Surrogate-model predictions

Sr_Ga–Mg_Ga in cubic GaAs was studied in ML-predicted HSE06 hybrid DFT (remark: shallow levels aren't counted), where its transition level above valence band (0/-1) equals 0.28 eV.
B incorporated on the Cu sublattice adjacent to a Li interstitial in cuprite (Cu$_{2}$O) was studied in ML-estimated HSE06 hybrid DFT, where its binding energy (positive if they attract) (between neutral defects) equals 0.13 eV.
Zn_Zr–Si_Zr in baddeleyite (ZrO2) was studied in ML-HSE06 hybrid DFT (remark: shallow levels aren't counted), where its transition level above valence band (+2/+1) equals 0.26 eV.
Mg diffusing interstitially in 3C-SiC (+2 charge state) was studied in ML-r2SCAN meta-GGA, where its migration barrier equals 2.43 eV.